Estimated by a model fitted to DFT

monoclinic ZrO2, Ba_Zr-Sr_Zr associate | estimated HSE06 (remark: shallow levels aren't counted) | (2-/4-) charge transition level above the VBM: 2.21 eV
hexagonal GaN, Mn_Ga-Na_Ga associate | ML-estimated HSE06 (remark: shallow levels aren't counted) | (1+/0) charge transition level above the VBM: 0.38 eV
4H-SiC in P6_3mc, #186, Be_C-Ge_C associate | estimated HSE06 (remark: shallow levels aren't counted) | (1+/0) charge transition level above the VBM: 0.58 eV
HfO2 in Pca21, Na on Hf's site next to interstitial Na | ML-HSE06 (remark: shallow levels aren't counted) | (2+/1+) charge transition level above the VBM: 0.52 eV
corundum (Al2O3), Li_Al-Ni_i associate | ML-estimated HSE06 (remark: shallow levels aren't counted) | (3+/2+) charge transition level above the VBM: 0.31 eV